Machine-learning estimates, not calculations

Q: What does ML-HSE06 hybrid DFT give for Re interstitial migration in diamond-cubic C (Fd-3m) (-1 charge state)?
A: The migration barrier is 4.4 eV.